Properties predicted by machine learning for real and hypothetical materials (not calculations):

Within ML-r²SCAN+rVV10 with HSE06 band edges, cubic InSb(100)/tetragonal AgAlSe2(110) is found to have a band offset VBM(film) − VBM(substrate) of 1.4 eV. Cr2Se2S(310) in Pbcn, No. 60 was studied in ML-r²SCAN+rVV10, where its surface energy σ equals 1.0 J/m2. amorphous Ta61In39 oxide was studied in ML-DFT (r2SCAN) (remark: a learned potential made the glass), where its dielectric constant κ (static) equals 18. Mo2Si in I4/mcm, No. 140 was studied in ML-DFT (r2SCAN), where its electron-phonon resistivity at 300 K equals 34 micro-ohm cm. Cs8Sr7U7Mo2Br49 in Pnma, No. 62 was studied in ML-r²SCAN+U+rVV10, where its E_f equals -1.9 eV atom⁻¹. the InGaAs (18.75% In)/GaAsP (6.25% P) heterojunction on InP(001) was studied in ML-HSE06 with spin–orbit coupling (remark: this method failed a lab check), where its band offset CBM(second layer) − CBM(first layer) equals 0.2 eV. Ge on Sc's site in Ba2ScTaO6 in Fm-3m (in the growth that favours it most) was studied in ML-r²SCAN with HSE06 band edges (remark: further charges may be stable), where its ΔHf (EF = E_VBM + Eg/2) equals -0.3 eV. Within ML-G0W0 with spin-orbit coupling, Sr4Cd2As2Te3 in P-3m1, No. 164 is found to have a predicted energy gap of 1.6 eV. Within ML-r²SCAN+rVV10, W(110) on top of CaSnO3(001) (orthorhombic perovskite type) (remark: this method failed a lab check) is found to have a work of interfacial separation per unit area of 3.3 J/m2. Within ML-DFT (r2SCAN), iridium diarsenide(011) in Pnnm, No. 58 is found to have a vacuum work function of 5.0 eV. BaLaRhI in P-43n, No. 218 was studied in ML-DFT (r2SCAN), where its G equals 15 GPa. Zr0.7Nb0.17P0.1Si0.03 glass was studied in ML-DFT (r2SCAN) (remark: a learned potential made the glass), where its formation energy equals -0.3 eV atom⁻¹. the BiOBr monolayer/Ti3C2Cl2 interface was studied in ML-r²SCAN+rVV10 with HSE06 band edges (remark: this method failed a lab check), where its Schottky barrier Φn equals -0.2 eV. Within ML-r²SCAN+rVV10, KBrCl in C2/m, No. 12 is found to have a hole eff. mass of 2.4 m0. K2CaBr4 in Pbam, No. 55 was studied in ML-hybrid DFT (HSE06), where its predicted energy gap equals 5.5 eV. CsBaBr3 in R-3, No. 148 was studied in ML-r²SCAN+rVV10, where its hole eff. mass equals 7 m0. Within ML-HSE06 with spin–orbit coupling, In0.5Ga0.5As/In0.1875Al0.8125As0.375Sb0.625 on InP(001) (remark: this method failed a lab check) is found to have a band offset CBM(second layer) − CBM(first layer) of 0.9 eV. Within ML-r²SCAN+rVV10, trigonal ZrTe2(0001) on cubic BaSe(100) (remark: this method failed a lab check) is found to have an interface separation energy of 0.4 J/m2. Within ML-r²SCAN+rVV10, C10H17PO3S in P-1, No. 2 is found to have a conduction-band effective mass of 7 m0. Within ML-DFT (r2SCAN), a dilute W solute in Co in Fm-3m is found to have a solution energy referenced to the solute's elemental chemical potential of 0.5 eV. GeB2Te in I-42d, No. 122 was studied in ML-hybrid DFT (HSE06), where its predicted energy gap equals 1.3 eV. Mg2BeZnIr2Se8 in P21/m, No. 11 was studied in ML-r²SCAN+rVV10, where its conduction-band effective mass equals 0.8 m0. the interface between largely disordered GaZn and amorphous HfO2, with 7 interfacial O atoms per nm² was studied in ML-DFT (r2SCAN) (remark: a learned potential made the glass; this method failed a lab check), where its gate electrode EWF equals 4.3 eV. AlZrF7 in P-1, No. 2 was studied in ML-r²SCAN+rVV10, where its E_f equals -3.9 eV atom⁻¹. In0.4375Ga0.5625As0.25P0.75/Si0.5625Ge0.4375 on Si0.9375Sn0.0625(001) was studied in ML-HSE06 with spin–orbit coupling (remark: this method failed a lab check), where its band offset VBM(first layer) − VBM(second layer) equals -0.2 eV. Within ML-DFT (r2SCAN), KRbNaLiS2 in P4/nmm is found to have an optical dielectric constant calculated with r2SCAN of 3.3. Within ML-DD-RSH-CAM, interstitial Se in CuAlSe2 in I-42d (remark: further charges may be stable) is found to have an ε(+/0) − Ev of 0.6 eV. Within ML-DFT (r2SCAN), Ca2MgSn8 in P4/mmm is found to have a ħω_p of 5.3 eV. the InGaP (31.25% In)/AlAsP (75% P) heterojunction on GaAs(110) was studied in ML-HSE06 with spin–orbit coupling (remark: this method failed a lab check), where its band offset VBM(first layer) − VBM(second layer) equals 0.4 eV. CuNiSe2O8 in P-42m, No. 111 was studied in ML-DFT (r2SCAN), where its isotropic average of the lattice thermal conductivity tensor at 300 K without isotopic disorder (phonon Boltzmann equation, r2SCAN meta-GGA) equals 3.0 W/(m·K). CsMn6Ge2(113) in P4/mmm, No. 123 was studied in ML-RPBE, where its Ead of H using RPBE equals -0.3 eV.